amorphous Ag13Ga19Se32Te36 by ML-r2SCAN+rVV10 (remark: a learned potential made the glass) → density ρ 5.71 g cm⁻³
amorphous Sn0.56Ga0.36Zn0.08O1.74 by ML-r2SCAN+rVV10 (remark: a learned potential made the glass) → density ρ 6.16 g cm⁻³
amorphous Zr0.72Y0.21Hf0.07OxNy (N/(N+O) = 0.28) by ML-r2SCAN+rVV10 (remark: a learned potential made the glass) → density ρ 5.76 g cm⁻³
amorphous Si0.55Ti0.45OxNy (N/(N+O) = 0.11) by ML-r2SCAN+rVV10 (remark: a learned potential made the glass) → density ρ 2.96 g cm⁻³
amorphous Ni53N47 by ML-r²SCAN (remark: a learned potential made the glass) → density ρ 5.86 g cm⁻³
amorphous Bi27Se52Zn21 by ML-r2SCAN+rVV10 (remark: a learned potential made the glass) → density ρ 6.17 g cm⁻³
amorphous Sn45Si15P24Se16 by ML-r2SCAN+rVV10 (remark: a learned potential made the glass) → density ρ 4.76 g cm⁻³
B21Co68Ta11 glass by ML-r²SCAN (remark: a learned potential made the glass) → density ρ 9.98 g cm⁻³
amorphous Zn0.66In0.18Mg0.16O1.09 by ML-r2SCAN+rVV10 (remark: a learned potential made the glass) → density ρ 5.48 g cm⁻³
amorphous B0.5Si0.28Zn0.22O1.53 by ML-r2SCAN+rVV10 (remark: a learned potential made the glass) → density ρ 2.64 g cm⁻³
amorphous As3Se48Te49 by ML-r2SCAN+rVV10 (remark: a learned potential made the glass) → density ρ 5.14 g cm⁻³
amorphous Fe56Hf30Si14 by ML-r²SCAN (remark: a learned potential made the glass) → density ρ 10.15 g cm⁻³
amorphous Si0.7Zr0.25Al0.05O1.975 by ML-r2SCAN+rVV10 (remark: a learned potential made the glass) → density ρ 2.93 g cm⁻³
amorphous B40Nb8Ni52 by ML-r²SCAN (remark: a learned potential made the glass) → density ρ 7.66 g cm⁻³
amorphous Ba40S8Se26Y26 by ML-r2SCAN+rVV10 (remark: a learned potential made the glass) → density ρ 4.66 g cm⁻³
amorphous Nb0.42Al0.36Hf0.14Si0.08O2.03 by ML-r2SCAN+rVV10 (remark: a learned potential made the glass) → density ρ 4.63 g cm⁻³
amorphous Ta0.55Ti0.36In0.09O2.23 by ML-r2SCAN+rVV10 (remark: a learned potential made the glass) → density ρ 6.47 g cm⁻³
B16Co76P8 glass by ML-r²SCAN (remark: a learned potential made the glass) → density ρ 8.15 g cm⁻³
amorphous Al0.73Sn0.14Hf0.13O1.635 by ML-r2SCAN+rVV10 (remark: a learned potential made the glass) → density ρ 4.86 g cm⁻³
amorphous Al0.49Hf0.3Sc0.21OxNy (N/(N+O) = 0.5) by ML-r2SCAN+rVV10 (remark: a learned potential made the glass) → density ρ 5.69 g cm⁻³
amorphous Si0.67K0.16Ge0.13Mg0.04O1.72 by ML-r2SCAN+rVV10 (remark: a learned potential made the glass) → density ρ 2.48 g cm⁻³
amorphous Al0.85Nb0.15O1.65 by ML-r2SCAN+rVV10 (remark: a learned potential made the glass) → density ρ 3.58 g cm⁻³
amorphous Ge25Sb31Se44 by ML-r2SCAN+rVV10 (remark: a learned potential made the glass) → density ρ 5.18 g cm⁻³
amorphous As5S58Te33Se4 by ML-r2SCAN+rVV10 (remark: a learned potential made the glass) → density ρ 3.78 g cm⁻³
amorphous Sn52Si8Te11S29 by ML-r2SCAN+rVV10 (remark: a learned potential made the glass) → density ρ 4.87 g cm⁻³
Cu11Fe62Ge9Sn18 glass by ML-r²SCAN (remark: a learned potential made the glass) → density ρ 7.93 g cm⁻³
amorphous Si96P4 oxynitride with 94% N by ML-r2SCAN+rVV10 (remark: a learned potential made the glass) → density ρ 3.04 g cm⁻³
amorphous Sn39Ga34Hf27 oxide by ML-r2SCAN+rVV10 (remark: a learned potential made the glass) → density ρ 7.01 g cm⁻³
amorphous Si76P16La8 oxide by ML-r2SCAN+rVV10 (remark: a learned potential made the glass) → density ρ 2.60 g cm⁻³
amorphous Nb0.67Si0.33O2.335 by ML-r2SCAN+rVV10 (remark: a learned potential made the glass) → density ρ 3.50 g cm⁻³
amorphous Al0.7B0.13P0.13Si0.04O1.65 by ML-r2SCAN+rVV10 (remark: a learned potential made the glass) → density ρ 2.83 g cm⁻³
amorphous W0.51B0.42In0.07O2.265 by ML-r2SCAN+rVV10 (remark: a learned potential made the glass) → density ρ 4.49 g cm⁻³